Surrogate-model predictions

compound & functional & remark & result \\
\hline
cubic Pd(100) with a hexagonal NiSb(0001) overlayer & surrogate r2SCAN+rVV10 & - & work of separation per unit area 3.68 J m-2 \\
cubic HoTl(110) with a cubic LaSn₃(100) overlayer & surrogate r2SCAN+rVV10 & - & work of separation per unit area 1.72 J m-2 \\
tetragonal SrMoO₄(001) with a tetragonal TaAs(001) overlayer & surrogate r2SCAN+rVV10 & this method failed a lab check: work of separation & work of separation per unit area 1.93 J m-2 \\
C2/m Ni3Sn4(001) on C2/m Gd3BiO3(100) & surrogate r2SCAN+rVV10 & this method failed a lab check: work of separation & work of separation per unit area 1.34 J m-2 \\
I-42m NiSi3P4(102) on Pm-3m K3OI(110) & surrogate r2SCAN+rVV10 & - & work of separation per unit area 0.43 J m-2 \\
Pm-3m VTc(110) on Cmcm CrB(010) & surrogate r2SCAN+rVV10 & - & work of separation per unit area 5.73 J m-2 \\
orthorhombic PdS₂(001) with a tetragonal Ta₂B(001) overlayer & surrogate r2SCAN+rVV10 & this method failed a lab check: work of separation & work of separation per unit area 2.84 J m-2 \\
cubic RuTe₂(100) with a cubic YMg(111) overlayer & surrogate r2SCAN+rVV10 & this method failed a lab check: work of separation & work of separation per unit area 2.59 J m-2 \\
cubic TiRe(110) with a hexagonal SrPd₅(101̄0) overlayer & surrogate r2SCAN+rVV10 & - & work of separation per unit area 4.59 J m-2 \\
trigonal SnS₂(0001) with a hexagonal Sc₂O₂S(0001) overlayer & surrogate r2SCAN+rVV10 & - & work of separation per unit area 0.49 J m-2 \\
orthorhombic ZrSi(111) with a hexagonal Ti₂AlC(0001) overlayer & surrogate r2SCAN+rVV10 & - & work of separation per unit area 3.74 J m-2 \\
rhombohedral MgB₉N(101̄1) with an orthorhombic BaPdS₂(010) overlayer & surrogate r2SCAN+rVV10 & - & work of separation per unit area 1.5 J m-2 \\
monoclinic CoGe(110) with a tetragonal Fe₂B(101) overlayer & surrogate r2SCAN+rVV10 & - & work of separation per unit area 3.65 J m-2 \\
I4/m Ta4N5(001) on I41md TaP(001) & surrogate r2SCAN+rVV10 & - & work of separation per unit area 3.55 J m-2 \\
orthorhombic Si₂N₂O(010) with an orthorhombic RuSb₂(110) overlayer & surrogate r2SCAN+rVV10 & - & work of separation per unit area 1.13 J m-2 \\
P-6m2 TaN(10-10) on Pm-3m TmTl(100) & surrogate r2SCAN+rVV10 & - & work of separation per unit area 3.09 J m-2 \\
tetragonal NbTe₄(111) with a hexagonal Ta₂AlC(0001) overlayer & surrogate r2SCAN+rVV10 & - & work of separation per unit area 3.03 J m-2 \\
orthorhombic TaVO₅(010) with a tetragonal CoPt(101) overlayer & surrogate r2SCAN+rVV10 & this method failed a lab check: work of separation & work of separation per unit area 0.87 J m-2 \\
monoclinic Nb₂O₅(001) with an orthorhombic WTe₂(001) overlayer & surrogate r2SCAN+rVV10 & this method failed a lab check: work of separation & work of separation per unit area 0.26 J m-2 \\
Pm-3m NbRh3(110) on P-421c Pd4S(100) & surrogate r2SCAN+rVV10 & - & work of separation per unit area 4.39 J m-2 \\
R-3m TlSbTe2(0001) on R-3m KDyS2(0001) & surrogate r2SCAN+rVV10 & - & work of separation per unit area 0.47 J m-2 \\
tetragonal CdSnP₂(110) with an orthorhombic CaZrO₃(001) overlayer & surrogate r2SCAN+rVV10 & - & work of separation per unit area 1.26 J m-2 \\
Cmcm CaAg(010) on P42/mnm MgH2(101) & surrogate r2SCAN+rVV10 & this method failed a lab check: work of separation & work of separation per unit area 0.88 J m-2 \\
tetragonal Ir₃Si(110) with a hexagonal Hf(0001) overlayer & surrogate r2SCAN+rVV10 & - & work of separation per unit area 6.66 J m-2 \\
cubic PdAs₂(100) with a cubic Ti₃AlC(110) overlayer & surrogate r2SCAN+rVV10 & - & work of separation per unit area 3.66 J m-2 \\
hexagonal Tc(0001) with a cubic TiN(100) overlayer & surrogate r2SCAN+rVV10 & - & work of separation per unit area 2.9 J m-2 \\
R-3m Pt2Te3(0001) on I41/amd TiO2(101) & surrogate r2SCAN+rVV10 & this method failed a lab check: work of separation & work of separation per unit area 0.33 J m-2 \\
Sr(001) on top of SnO2-terminated BaSnO₃(001) & surrogate r2SCAN+rVV10 & this method failed a lab check: a work of adhesion's change between two substrates & interface separation energy 2.66 J m-2 \\
tetragonal CuGaS₂(103) with an orthorhombic W₂C(010) overlayer & surrogate r2SCAN+rVV10 & this method failed a lab check: work of separation & work of separation per unit area 2.65 J m-2 \\
monoclinic CoGe(100) with a cubic Rh(100) overlayer & surrogate r2SCAN+rVV10 & - & work of separation per unit area 3.95 J m-2 \\
P4/mmm TaRu(101) on Pm-3m ScPd3(110) & surrogate r2SCAN+rVV10 & - & work of separation per unit area 4.01 J m-2 \\
P6/mmm YGa2(10-11) on C2/m Ni3Sn4(100) & surrogate r2SCAN+rVV10 & - & work of separation per unit area 2.7 J m-2 \\